Task: estimate the ML-HSE06 + SOC result for Si0.8125Ge0.1875/Si0.78125Ge0.21875 on GaP(001) (remark: this method failed a lab check).
Answer: valence band offset E_v(Si0.8125Ge0.1875) − E_v(Si0.78125Ge0.21875) -0.03 eV

Task: estimate the ML-r²SCAN+rVV10 with HSE06 band edges result for Sn(110) on a Ta2O5(100) substrate (remark: this method failed a lab check).
Answer: n-type Schottky barrier height 0.48 eV